At the ML-GGA-PBEsol level, Be8GaCo6Re3B8 in #189 shows a formation energy from the elements of -0.3 eV atom⁻¹.
According to ML-r²SCAN, Ni3O4 in C2/m has a formation energy from the elements of -1.1 eV atom⁻¹.
According to ML-r²SCAN, AgMo2O7 in #4 has a formation energy from the elements of -1.6 eV atom⁻¹.
At the ML-r2SCAN+rVV10 level, Ni5SiP in #166 shows a formation energy from the elements of -0.5 eV atom⁻¹.